1. MnFe2S4 (space group P321, #150): ML-r2SCAN elastic shear modulus 18.1 GPa
2. Hf4NbPd3 (space group P4/mmm, #123): ML-r2SCAN elastic shear modulus 39.8 GPa